Task: estimate the ML-r2SCAN+rVV10 result for amorphous Sc70Co16Ge14 oxide (remark: a learned potential made the glass).
Answer: Young's modulus 124 GPa

Task: estimate the ML-BEEF-vdW, on RPBE's structures result for the (311̄) facet of Y₃Ag₂Zn₄ in No. 12.
Answer: adsorption energy of CO by BEEF-vdW -1.22 eV

Q: What does ML-HSE06 give for PdAlSi₂P₄ in No. 7?
A: The estimated band gap is 0.00 eV.

Task: estimate the ML-HSE06 result for Li₃Cd₂GaF₁₆ in No. 2.
Answer: electronic permittivity 2.43

Q: What does ML-r2SCAN give for Zr₃NiPtAuCr₃ in No. 166?
A: The bulk modulus is 138 GPa.

Q: What does ML-r2SCAN with HSE06 band edges give for a platinum substitutional on lithium in Li₄UO₅ in No. 87 (in the growth regime where the defect forms most readily) (remark: further charges may be stable)?
A: The formation energy with Fermi level in mid gap is 1.91 eV.

Task: estimate the ML-r2SCAN with HSE06 band edges result for a carbon substitutional on antimony in NbFeSb half-Heusler (remark: further charges may be stable).
Answer: transition level above valence band (0/-1) 0.56 eV

Task: estimate the ML-r2SCAN result for CoGa on CdSe(10-10).
Answer: interface energy 0.79 J/m²

Q: What does ML-r2SCAN+rVV10 give for FeGe₄S₅ in No. 62?
A: The bulk modulus is 38.0 GPa.

Task: estimate the ML-r2SCAN+rVV10 result for Sr-Hf-Si-O glass (cation ratio Sr:Hf:Si = 80:13:7) (remark: a learned potential made the glass).
Answer: density 5.00 g/cm³

Task: estimate the ML-r2SCAN result for KAcO₂ in No. 141.
Answer: estimated band gap 3.19 eV

Task: estimate the ML-r2SCAN result for Zr6Co7Pt16 in Fm-3m.
Answer: mean linear thermal expansion at 300 K 9.2 ppm/K

Task: estimate the ML-r2SCAN result for AlCd2GaN2O2 in Pca21.
Answer: static dielectric constant 10.9

Q: What does ML-r2SCAN give for the amorphous SiO₂/HfO₂ interface modified by an oxide layer of 75 at.% Ta and 25 at.% W on a cation basis (remark: a learned potential made the glass; this method failed a lab check; the HfO2 is largely crystalline)?
A: The threshold shift is -0.226 V.

Q: What does ML-r2SCAN give for crystalline Hf₃MnN₄ on top of ZrO₂, with 7 interfacial O atoms per nm² (remark: a learned potential made the glass; this method failed a lab check)?
A: The effective work function is 4.32 eV.

Task: estimate the ML-r2SCAN with HSE06's shift result for amorphous Ga11Se71Te18 (remark: a learned potential made the glass; this method failed a lab check).
Answer: estimated Tauc gap 0.99 eV